# A fitted model's guesses for known or invented materials (not simulated directly)

| Compound | Symmetry | System | Functional | Remark | Result |
|---|---|---|---|---|---|
| hexagonal YRhFe (10-10) | P-62m | - | ML-DFT (r2SCAN) | - | surface energy 1.6 J/m² |
| monoclinic Sc2UCs3S6 | C2/m | - | ML-r2SCAN+rVV10 | - | mean electron mass 0.6 electron masses |
| tetragonal Al4CON2 (001) | I-42m | from the bulk band edges | ML-hybrid DFT (HSE06) | - | ionization potential 6.0 eV |
| cubic PrSBr (331) | F-43m | - | ML-r2SCAN+rVV10 | 4f levels left out | ionization potential 6.2 eV |